Surrogate-model predictions

Pr2O2Te(101) on a La2O2Se(0001) substrate was studied in ML-r2SCAN+rVV10, where its separation work equals 0.8 J m-2.

Within ML-r2SCAN+rVV10, AuZn(111) on an YOF(0001) substrate (remark: this method failed a lab check: work of separation) is found to have a separation work of 0.44 J m-2.